Rough figures, taken from calculations and perturbed at random

monoclinic HfO2, first-neighbour pair formed by a single Li interstitial and one S atom in place of a host O atom by approximate HSE06 (remark: S_O–Li_i(+7) may not be converged; the host may rearrange around S_O–Li_i(+7); the host may rearrange around S_O(+6); S_O(+6) may not be converged; a level of S_O–Li_i may be missing) => energy lowering upon pairing, S_O(+6) + Li_i(+1) → S_O–Li_i(+7) -1.39 eV
silicon, first-neighbour pair formed by an interstitial F atom and Ge at a site normally held by Si by approximate HSE06 => binding energy evaluated at the conduction band's bottom -0.05 eV